Estimates from a network trained on simulations for known or invented materials.

* NaFr2SbBr6 (No. 225): ML-r²SCAN+rVV10 effective mass of electrons 0.51 m_0
* GaBO2S (No. 36): ML-DFT-r2SCAN effective mass of electrons 0.57 m_0
* Ba2Y3Si2O8F5 (Pba2): ML-DFT-r2SCAN effective mass of electrons 0.61 m_0
* Sn2KCs2Cl7 (No. 44): ML-r²SCAN+rVV10 effective mass of electrons 0.43 m_0
* SnScF6 (P-1): ML-DFT-r2SCAN effective mass of electrons 2.01 m_0
* neodymium oxytungstate (Nd2WO6) (No. 13): ML-r²SCAN+U effective mass of electrons 4.5 m_0
* YbCsI3 (No. 221): ML-r²SCAN+rVV10 effective mass of electrons 0.42 m_0
* ordered CdTe0.25S0.75 (No. 121): ML-DFT-r2SCAN effective mass of electrons 0.141 m_0
* Rh2PdK2S4 (No. 13): ML-DFT-r2SCAN effective mass of electrons 1.19 m_0
* C14H8N2O8 (P-1): ML-r²SCAN+rVV10 effective mass of electrons 5.3 m_0
* CsHIF (No. 6): ML-r²SCAN+rVV10 effective mass of electrons 0.38 m_0
* RaSiO3 (No. 19): ML-DFT-r2SCAN effective mass of electrons 0.40 m_0
* BiBaLiS3 (No. 22): ML-DFT-r2SCAN effective mass of electrons 0.44 m_0
* SnPb7Te8 (No. 2): ML-DFT-r2SCAN effective mass of electrons 0.197 m_0
* C10H14N2O5 (No. 1): ML-r²SCAN+rVV10 effective mass of electrons 7.7 m_0
* Ru11NiO48 (No. 1): ML-r²SCAN+rVV10 effective mass of electrons 19.0 m_0